Estimates, from a fitted model

# ML-estimated heat of formation [eV/atom]; ML-estimated volume per atom [Å³]
Sr3ThV2C3O16: -2.64, 13.43
ThPd2: -0.93, 20.3
U2Os3: -0.21, 18.05
PaS: -1.70, 20.7
Y2UO6: -3.78, 13.56
PoRh: -0.25, 20.8
Np₀.₁₉₇Th₀.₇₈₈S₂: -2.14, 22.3